{"formula": "Zr3Os2AuSb3(105)", "sg": "Imm2", "case": "from the bulk band edges", "xc": "ML-HSE06", "ionisation energy [eV]": 4.4}
{"formula": "AgMg(110) on MoN(10−10) (δ-MoN structure)", "xc": "ML-r²SCAN+rVV10", "remark": "this method failed a lab check", "interface separation energy [J/m2]": 1.8}
{"formula": "non-crystalline Ta–Nb–W–O (21.5 at.% Ta, 5.1 at.% Nb, 1.7 at.% W and 71.7 at.% O)", "xc": "ML-r²SCAN+rVV10", "remark": "a learned potential made the glass", "density [g cm⁻³]": 6.7}
{"formula": "YSeS", "sg": "Immm", "xc": "ML-HSEsol", "ε_inf": 6.6}
{"formula": "NiGe(111)–CuZn(110) interface", "xc": "ML-r²SCAN+rVV10", "remark": "this method failed a lab check", "interface separation energy [J/m2]": 2.5}
{"formula": "cesium calcium orthophosphate (CsCaPO4)", "sg": "I-4", "xc": "ML-r²SCAN+rVV10", "predicted energy gap [eV]": 5.3}
{"formula": "non-crystalline GaSiAsTe (atomic ratio Ga:Si:As:Te = 31:13:7:49)", "xc": "ML-r²SCAN+rVV10", "remark": "a learned potential made the glass", "density [g cm⁻³]": 5.0}
{"formula": "Eu42Zn7CuSnSb16", "sg": "P2/m", "case": "interchange of one Sb atom and one Zn atom, charge: 0", "xc": "ML-r²SCAN+rVV10", "swap energy ΔE_swap for two nearby atoms [eV]": 0.9}
{"formula": "Bi2NiO5", "sg": "P-1", "xc": "ML-r²SCAN+U", "remark": "without LO-TO splitting", "maximum zone-center phonon frequency (no LO-TO splitting) [1/cm]": 599}
{"formula": "ordered FrAl0.5In0.5Br4", "sg": "P-1", "xc": "ML-r²SCAN+rVV10", "remark": "without LO-TO splitting", "maximum zone-center phonon frequency (no LO-TO splitting) [1/cm]": 354}
{"formula": "Na3Mg2FeO6", "sg": "C2/m", "xc": "ML-r²SCAN+U", "shear modulus G [GPa]": 79}
{"formula": "Ca5Co2F12", "sg": "C2/m", "xc": "ML-PBEsol+U", "remark": "without LO-TO splitting", "maximum zone-center phonon frequency (no LO-TO splitting) [1/cm]": 454}
{"formula": "BiBSe3O9", "sg": "Cm", "xc": "ML-r²SCAN", "remark": "without LO-TO splitting", "maximum zone-center phonon frequency (no LO-TO splitting) [1/cm]": 1092}
{"formula": "FeTe in bilayer form", "xc": "ML-r²SCAN+rVV10", "remark": "this method failed a lab check", "separation energy per unit area [J/m2]": 0.32}
{"formula": "Sc6CuSb2(0001)", "sg": "P-62m", "xc": "ML-r²SCAN", "workfunction [eV]": 3.0}
{"formula": "SiCe2N4", "sg": "R-3m", "case": "(0001) surface", "xc": "ML-r²SCAN", "surface energy σ [J/m2]": 1.0}
{"formula": "TbMg(111) on MgCaSi(100) (Pnma)", "xc": "ML-r²SCAN+rVV10 with HSE06 band edges", "remark": "this method failed a lab check; 4f levels left out", "n-SBH [eV]": 0.1}
{"formula": "LiNbO2(0001)/Ga2Te5(101) stack", "xc": "ML-r²SCAN+rVV10 with HSE06 band edges", "valence band discontinuity ΔEv (positive if higher in the film) [eV]": 1.1}
{"formula": "Ga4TeSe3", "sg": "P3m1", "xc": "ML-r²SCAN", "CBM effective mass [mₑ]": 0.26}
{"formula": "Gd2Se2S(110)", "sg": "Cc", "xc": "ML-r²SCAN+rVV10", "surface energy σ [J/m2]": 0.8}
{"formula": "B4Ti3O12", "sg": "I-43d", "xc": "ML-HSE06", "predicted energy gap [eV]": 5.4}
{"formula": "SnO2(101)–In(101) interface", "xc": "ML-r²SCAN+rVV10", "remark": "this method failed a lab check", "interface separation energy [J/m2]": 1.4}
{"formula": "Mo2N(101)–Ni(111) interface", "xc": "ML-r²SCAN+rVV10", "remark": "this method failed a lab check", "interface separation energy [J/m2]": 3.7}
{"formula": "AlAs0.4375Sb0.5625/In0.3125Al0.6875As on In0.75Ga0.25P(110)", "xc": "ML-HSE06 + spin-orbit coupling", "remark": "this method failed a lab check", "valence band discontinuity ΔEv (positive if higher in the first layer) [eV]": 0.5}